Surrogate-model predictions

With surrogate r2SCAN+rVV10, we obtain for a film of cubic LaPb3(110) on orthorhombic antiperovskite Sr3SiO(010) (remark: this method failed a lab check: work of separation) a work of separation of 1.35 J/m².

With surrogate r2SCAN+rVV10, we obtain for a film of hexagonal NbN(10-11) on fcc Rh(100) a work of separation of 4.73 J/m².

With surrogate r2SCAN+rVV10, we obtain for a film of hexagonal Zr5Si3(10-10) on rock-salt TbAs(100) a work of separation of 2.28 J/m².

Calculations on a film of monoclinic Cu2SiS3(010) on pyrochlore Gd2Sn2O7(110) with surrogate r2SCAN+rVV10 yield a work of separation of 0.98 J/m².

With surrogate r2SCAN+rVV10, we obtain for a film of hexagonal LiPd(0001) on tetragonal TiGa3(001) a work of separation of 3.18 J/m².

With surrogate r2SCAN+rVV10, we obtain for a film of trigonal BaSb2O6(10-11) on antiperovskite Sr3BiN(110) a work of separation of 1.1 J/m².

With surrogate r2SCAN+rVV10, we obtain for Fm-3m Co2MnSi(110) on P42/mnm RuO2(100) a work of separation of 2.65 J/m².

With surrogate r2SCAN+rVV10, we obtain for P21/c MoO2(10-1) on Fd-3m LaRu2(110) a work of separation of 2.42 J/m².

With surrogate r2SCAN+rVV10, we obtain for a film of orthorhombic Ni2Ge(101) on rhombohedral Bi4Te3(10-14) (remark: this method failed a lab check: work of separation) a work of separation of 1.39 J/m².

Calculations on Pm-3m TmAu(100) on I-42d SiO2(001) with surrogate r2SCAN+rVV10 (remark: this method failed a lab check: work of separation) yield a work of separation of 3.13 J/m².

With surrogate r2SCAN+rVV10, we obtain for a film of rhombohedral Pt3Te4(0001) on cubic LaZn(111) a work of separation of 1.54 J/m².

With surrogate r2SCAN+rVV10, we obtain for a film of orthorhombic SrGa2Te4(010) on rhombohedral MgAl2Se4(0001) a work of separation of 0.23 J/m².

Calculations on a film of B20 PdGa(100) on cubic Ge(111) with surrogate r2SCAN+rVV10 (remark: this method failed a lab check: work of separation) yield a work of separation of 1.89 J/m².

Calculations on a film of cubic FeNi3(110) on C15 ScNi2(100) with surrogate r2SCAN+rVV10 yield a work of separation of 4.35 J/m².

With surrogate r2SCAN+rVV10, we obtain for a film of tetragonal Ta2Ni(110) on tetragonal TiSb2(101) a work of separation of 3.46 J/m².

Calculations on C2/m Pt3Si(11-1) on Fm-3m Pt(111) with surrogate r2SCAN+rVV10 yield a work of separation of 3.86 J/m².

With surrogate r2SCAN+rVV10, we obtain for Pm-3m NdB6(111) on Fm-3m LaS(100) a work of separation of 1.19 J/m².

Calculations on a film of cementite-type Cr3C(011) on perovskite NdRhO3(100) with surrogate r2SCAN+rVV10 (remark: this method failed a lab check: work of separation) yield a work of separation of 4.34 J/m².

With surrogate r2SCAN+rVV10, we obtain for a film of tetragonal SrS2(112) on tetragonal Sr2TiO4(001) a work of separation of 0.6 J/m².

Calculations on a film of hexagonal Hf5Si3(10-11) on hexagonal Be(0001) with surrogate r2SCAN+rVV10 yield a work of separation of 2.93 J/m².

Calculations on Pm-3m Ni3Si(100) on I4/mmm Sr4As2O(001) with surrogate r2SCAN+rVV10 (remark: this method failed a lab check: work of separation) yield a work of separation of 1.82 J/m².

With surrogate r2SCAN+rVV10, we obtain for a film of cubic TiRu(100) on tetragonal SrS2(001) (remark: this method failed a lab check: work of separation) a work of separation of 3.24 J/m².

Calculations on a film of cubic CsF(100) on cubic CaS(100) with surrogate r2SCAN+rVV10 yield a work of separation of 0.69 J/m².

With surrogate r2SCAN+rVV10, we obtain for a film of hexagonal ScTe(10-13) on fcc Al(100) a work of separation of 1.67 J/m².

Calculations on a film of tetragonal CoPt(001) on tetragonal V5Si3(100) with surrogate r2SCAN+rVV10 yield a work of separation of 5.08 J/m².

Calculations on Tl(0001) bonded to C54-type TiSi2(001) with surrogate r2SCAN+rVV10 (remark: this method has passed no lab check, and failed one on pairs that react) yield a work of separation of 1.25 J/m².

Calculations on a film of orthorhombic PbCl2(100) on cubic RuSi(100) with surrogate r2SCAN+rVV10 yield a work of separation of 0.86 J/m².

Calculations on a film of fcc Co(110) on orthorhombic HfSi2(001) with surrogate r2SCAN+rVV10 yield a work of separation of 4.33 J/m².

Calculations on a film of hexagonal Sc5Ge3(10-10) on L12 CuAu3(100) with surrogate r2SCAN+rVV10 yield a work of separation of 3.32 J/m².

Calculations on P63/mmc Ti2AlN(0001) on Pm-3m Sr3SnO(100) with surrogate r2SCAN+rVV10 yield a work of separation of 2.09 J/m².

Calculations on a film of cubic Co2MnSi(110) on bcc Mo(110) with surrogate r2SCAN+rVV10 yield a work of separation of 4.89 J/m².

With surrogate r2SCAN+rVV10, we obtain for Fm-3m Li3Sb(111) on P63/mmc MnTe(0001) a work of separation of 0.61 J/m².